These calculated values have been blurred a little, so none is exact

crystal & symmetry & system & functional & remark & result \\
\hline
hafnon, HfSiO4 & - & Sb_int with charge -1 & approximate HSE06 & - & energy barrier for diffusion (excluding formation) (along [0 0 1]) 0.43 eV \\
In2O3 & Ia-3 & Fe migration by the interstitial mechanism, bixbyite, charge +3, unpaired electrons: 5 & approximate HSE06 & - & migration barrier (in all three dimensions) 1.2 eV \\
Cu2O & Pn-3m & migration of interstitial Mo, cuprite, charge +2 & approximate HSE06 & The search reached its limit of time before it had tried every likely hop, so a lower path is likelier than usual & migration enthalpy (in all three dimensions) 0.91 eV \\
SrTiO3 & I4/mcm & H_int carrying total charge +1, tetragonal & approximate r2SCAN & - & energy barrier for diffusion (excluding formation) (in all three dimensions) 0.27 eV \\
TaN & P-6m2 & vacancy-mediated In_Ta (V_Ta partner), WC-type & approximate r2SCAN & - & rate-limiting migration barrier (within the (0 0 1) plane) 4.45 eV \\
β-Si3N4 & - & S on the N site paired with a N vacancy [+2] & approximate r2SCAN & - & rate-limiting migration barrier (in all three dimensions) 5.35 eV \\
Si & - & vacancy-assisted Sb on Si sites (with V_Si) [+1], diamond-cubic & approximate HSE06 & - & migration energy (in all three dimensions) 1.21 eV \\
Au & Fm-3m & Mo substituting Au and migrating via a Au vacancy, fcc & approximate r2SCAN & - & activation energy for migration (in all three dimensions) 0.88 eV \\